These calculated values have been blurred a little, so none is exact

{"compound": "m-zirconia", "system": "complex of a substitutional Y impurity at the Zr site and a substitutional C impurity at the O site (Y_Zr–C_O)", "method": "approximate DFT-HSE06", "transition level above valence band (+3/+2) [eV]": 2.85}
{"compound": "θ-alumina", "system": "complex of H at an interstitial site and an Al-site vacancy (H_i–V_Al)", "method": "approximate DFT-HSE06", "transition level above valence band (+1/0) [eV]": 0.26}
{"compound": "monoclinic hafnium oxide", "space_group": "P21/c, no. 14", "system": "complex of H at an interstitial site and a substitutional Sc impurity at the Hf site (H_i–Sc_Hf)", "method": "approximate DFT-HSE06", "transition level above valence band (+1/0) [eV]": 0.39}
{"compound": "MgO", "space_group": "Fm-3m", "system": "B on Mg's site next to Li on Mg's site", "method": "approximate DFT-HSE06", "transition level above valence band (0/-1) [eV]": 6.32}
{"compound": "alpha-gallium nitride", "system": "complex of a substitutional Zn impurity at the Ga site and a substitutional Be impurity at the Ga site (Zn_Ga–Be_Ga)", "method": "approximate DFT-HSE06", "remark": "the host may rearrange around Be_Ga–Zn_Ga(+1)", "transition level above valence band (+1/-1) [eV]": 0.58}
{"compound": "tungstenite (tungsten disulfide)", "space_group": "P63/mmc, no. 194", "system": "complex of a substitutional N impurity at the S site and a substitutional N impurity at the S site (N_S–N_S)", "method": "approximate DFT-HSE06", "remark": "N_S–N_S(-1) has its parts in two layers; N_S–N_S(-2) has its parts in two layers", "transition level above valence band (-1/-2) [eV]": 0.42}
{"compound": "α-quartz SiO2", "space_group": "P3221", "system": "Mg on Si's site next to N on O's site", "method": "approximate DFT-HSE06", "remark": "Mg_Si–N_O can rearrange into a lower defect", "transition level above valence band (+1/0) [eV]": 2.38}
{"compound": "4H-silicon carbide", "system": "complex of a substitutional Sc impurity at the Si site and a C antisite on the Si site (Sc_Si–C_Si)", "method": "approximate DFT-HSE06", "transition level above valence band (+1/0) [eV]": 0.08}
{"compound": "diamond cubic silicon", "system": "complex of Mn at an interstitial site and substitutional B (Mn_i–B_Si)", "method": "approximate DFT-HSE06", "remark": "at or just beyond a band edge in HSE06", "transition level above valence band (0/-1) [eV]": 1.75}
{"compound": "beta-silicon nitride", "system": "substitutional P impurity at the Si site (P_Si)", "method": "approximate DFT-HSE06", "transition level above valence band (+1/-1) [eV]": 4.28}
{"compound": "monoclinic gallium oxide", "system": "complex of a substitutional Zr impurity at the Ga site and a substitutional Zn impurity at the Ga site (Zr_Ga–Zn_Ga)", "method": "approximate DFT-HSE06", "transition level above valence band (+1/0) [eV]": 0.61}
{"compound": "zircon-type hafnium silicate", "system": "complex of a substitutional P impurity at the Si site and a substitutional Al impurity at the Si site (P_Si–Al_Si)", "method": "approximate DFT-HSE06", "remark": "Al_Si–P_Si(-2) has rearranged away from the named sites", "transition level above valence band (0/-2) [eV]": 6}
{"compound": "zinc-blende GaAs", "space_group": "F-43m", "system": "Ga vacancy", "method": "approximate DFT-HSE06", "remark": "v_Ga can rearrange into a lower defect", "transition level above valence band (0/-1) [eV]": -0.19}
{"compound": "boron nitride (BN)", "space_group": "F-43m, no. 216", "system": "B-site vacancy (V_B)", "method": "approximate DFT-HSE06", "transition level above valence band (-1/-2) [eV]": 3.02}
{"compound": "ZB indium phosphide", "system": "complex of a P-site vacancy and a substitutional Se impurity at the P site (V_P–Se_P)", "method": "approximate DFT-HSE06", "remark": "at or just beyond a band edge in HSE06", "transition level above valence band (+4/+2) [eV]": -0.04}
{"compound": "2H-MoS2", "space_group": "P63/mmc", "system": "C on S's site next to Cl on S's site", "method": "approximate DFT-HSE06", "transition level above valence band (+1/0) [eV]": 0.22}